| Compound | Symmetry | System | Theory | Result |
|---|---|---|---|---|
| Be3Al2BiH2O2F13 | Pmmn, no. 59 | temperature: 300 K | ML-DFT-r2SCAN | isotopically pure lattice thermal conductivity 2.74 W/(m K) |
| MgSb2Se2S2 | C2/m, no. 12 | - | ML-r2SCAN+rVV10 | mean lattice thermal conductivity with one isotope of each element at 300 K by the Boltzmann equation in r2SCAN 2.82 W/(m K) |
| TiPdPb | F-43m, no. 216 | temperature: 300 K | ML-DFT-r2SCAN | isotopically pure lattice thermal conductivity 9.4 W/(m K) |
| HgCoOsO6 | P312, no. 149 | temperature: 300 K | ML-r2SCAN+U | isotopically pure lattice thermal conductivity 5.0 W/(m K) |
| V8Zn16BAs7O48 | P-1 | at 300 K | ML-r2SCAN+U | isotopically pure lattice thermal conductivity 2.27 W/(m K) |
| Ag2KCrF6 | Fm-3m, no. 225 | temperature: 300 K | ML-r2SCAN+U | isotopically pure lattice thermal conductivity 0.79 W/(m K) |
| Rb2Tl2PdO6 | C2/m, no. 12 | temperature: 300 K | ML-r2SCAN+U | isotopically pure lattice thermal conductivity 3.9 W/(m K) |
| Al2Te2Se | Cc, no. 9 | temperature: 300 K | ML-r2SCAN+rVV10 | isotopically pure lattice thermal conductivity 4.1 W/(m K) |
| Ag3RhHfO5 | P-1, no. 2 | temperature: 300 | ML-DFT-r2SCAN | mean lattice thermal conductivity with one isotope of each element at 300 K by the Boltzmann equation in r2SCAN 7.0 W/(m K) |
| AgSbS2 | Fd-3m, no. 227 | temperature: 300 K | ML-DFT-r2SCAN | isotopically pure lattice thermal conductivity 0.74 W/(m K) |
| Zn3Ni13O16 | Im-3m, no. 229 | temperature: 300 K | ML-r2SCAN+U | isotopically pure lattice thermal conductivity 22.8 W/(m K) |
| BaGe2P2 | Amm2 | at 300 K | ML-r2SCAN+rVV10 | isotopically pure lattice thermal conductivity 2.19 W/(m K) |
| K3CeLa2S6 | C2/m | at 300 K | ML-r2SCAN+rVV10 | isotopically pure lattice thermal conductivity 3.3 W/(m K) |
| Cu2CdSiTe2Se2 | Fmm2, no. 42 | - | ML-r2SCAN+rVV10 | mean lattice thermal conductivity with one isotope of each element at 300 K by the Boltzmann equation in r2SCAN 3.14 W/(m K) |
| MnAl2SnAs4 | I-4, no. 82 | temperature: 300 | ML-r2SCAN+rVV10 | mean lattice thermal conductivity with one isotope of each element at 300 K by the Boltzmann equation in r2SCAN 18.8 W/(m K) |
| Ag2TiTe3 | Cc, no. 9 | - | ML-r2SCAN+rVV10 | mean lattice thermal conductivity with one isotope of each element at 300 K by the Boltzmann equation in r2SCAN 0.61 W/(m K) |
| LiMnVF6 | P42nm | at 300 K | ML-r2SCAN+U | isotopically pure lattice thermal conductivity 2.83 W/(m K) |
| YAu3O6 | C2/m | at 300 K | ML-DFT-r2SCAN | isotopically pure lattice thermal conductivity 13.5 W/(m K) |
| ZrOS2 | P21/m, no. 11 | temperature: 300 | ML-r2SCAN+rVV10 | mean lattice thermal conductivity with one isotope of each element at 300 K by the Boltzmann equation in r2SCAN 14.2 W/(m K) |
| LuAu2CrS4 | Pnnm, no. 58 | temperature: 300 | ML-DFT-r2SCAN | mean lattice thermal conductivity with one isotope of each element at 300 K by the Boltzmann equation in r2SCAN 3.7 W/(m K) |
| Zn2Fe3RhO8 | P4332, no. 212 | temperature: 300 K | ML-r2SCAN+U | isotopically pure lattice thermal conductivity 19.6 W/(m K) |
| Ca3Zn2Ni3O8 | Fddd, no. 70 | temperature: 300 K | ML-DFT-r2SCAN | isotopically pure lattice thermal conductivity 5.6 W/(m K) |
| Ba3TaAs3O | Pnma, no. 62 | - | ML-r2SCAN+rVV10 | mean lattice thermal conductivity with one isotope of each element at 300 K by the Boltzmann equation in r2SCAN 2.10 W/(m K) |
| Lu2PoS4 | Fd-3m, no. 227 | temperature: 300 K | ML-DFT-r2SCAN | isotopically pure lattice thermal conductivity 2.85 W/(m K) |